compound; method; remark; separation work [J m-2]
TaSe3 homobilayer; ML-r²SCAN+rVV10; this method failed a lab check; 0.381
HfAs3 homobilayer; ML-r²SCAN+rVV10; this method failed a lab check; 0.414
CuC6N6H4O2 homobilayer; ML-r²SCAN+rVV10; this method failed a lab check; 0.263
bilayer ZnBr2O6; ML-r²SCAN+rVV10; this method failed a lab check; 0.556
CoSb2O3Br2 homobilayer; ML-r²SCAN+rVV10; this method failed a lab check; 0.251
YPSe3 homobilayer; ML-r²SCAN+rVV10; this method failed a lab check; 0.241
Cr2O3 homobilayer; ML-r²SCAN+rVV10; this method failed a lab check; 0.397
SnTe homobilayer; ML-r²SCAN+rVV10; this method failed a lab check; 0.387
V2CS2 homobilayer; ML-r²SCAN+rVV10; this method failed a lab check; 0.401
Zr5As2S4 homobilayer; ML-r²SCAN+rVV10; this method failed a lab check; 0.378
HfNCl homobilayer; ML-r²SCAN+rVV10; this method failed a lab check; 0.251
MnAs2F12 homobilayer; ML-r²SCAN+rVV10; this method failed a lab check; 0.243
bilayer Li2WSe4; ML-r²SCAN+rVV10; this method failed a lab check; 0.205
NiTe homobilayer; ML-r²SCAN+rVV10; this method failed a lab check; 0.607
bilayer Ta2PtSe6; ML-r²SCAN+rVV10; this method failed a lab check; 0.343
SbSe3 homobilayer; ML-r²SCAN+rVV10; this method failed a lab check; 0.317
MgGa2Se4 homobilayer; ML-r²SCAN+rVV10; this method failed a lab check; 0.246
GaOSe homobilayer; ML-r²SCAN+rVV10; this method failed a lab check; 0.318
bilayer TaTcTe4; ML-r²SCAN+rVV10; this method failed a lab check; 0.346
bilayer CdGa2S4; ML-r²SCAN+rVV10; this method failed a lab check; 0.307
BiSe2O5(OH) homobilayer; ML-r²SCAN+rVV10; this method failed a lab check; 0.300
La2PSe2 homobilayer; ML-r²SCAN+rVV10; this method failed a lab check; 0.307
Ta2Te3 homobilayer; ML-r²SCAN+rVV10; this method failed a lab check; 0.352
ZrLiP2Se6 homobilayer; ML-r²SCAN+rVV10; this method failed a lab check; 0.248
bilayer ZnIn2O4 (group 186); ML-r²SCAN+rVV10; this method failed a lab check; 0.413
bilayer SnCu2S4; ML-r²SCAN+rVV10; this method failed a lab check; 0.370
Cu3Se2O6I2 homobilayer; ML-r²SCAN+rVV10; this method failed a lab check; 0.258
MnTiS homobilayer; ML-r²SCAN+rVV10; this method failed a lab check; 0.444
AgSbO2 homobilayer; ML-r²SCAN+rVV10; this method failed a lab check; 0.411
bilayer AgAlP2Se6; ML-r²SCAN+rVV10; this method failed a lab check; 0.257
ZrTe2I2 homobilayer; ML-r²SCAN+rVV10; this method failed a lab check; 0.231
SbTeO4(OH) homobilayer; ML-r²SCAN+rVV10; this method failed a lab check; 0.429